Crystal	Space group	Theory	Average imaginary part of the interband relative permittivity (800–2500 nm)
Ge2Mo3Si4	P21/c	ML-r2SCAN meta-GGA	16
VAgPb	P63mc	ML-r2SCAN meta-GGA	31
Sc2TiSi3	Cmcm	ML-r2SCAN meta-GGA	31
La2Au4Al3Sn	P-4m2	ML-r2SCAN meta-GGA	27
Ni6GePtO12	P4/mmm	ML-r²SCAN+U	11
La2MgPd4B3	P-4m2	ML-r2SCAN meta-GGA	36
Ca2Ir3Si	R-3m	ML-r2SCAN meta-GGA	48
Ca2Fe2Ag	C2/c	ML-r2SCAN meta-GGA	33
Al3NiO	C2/m	ML-r²SCAN+rVV10	26
Hf3Rh2Al3	P-62m	ML-r2SCAN meta-GGA	45
In3ZrGe8	R3m	ML-r2SCAN meta-GGA	52
Y4BiTe2Se	P2/m	ML-r²SCAN+rVV10	15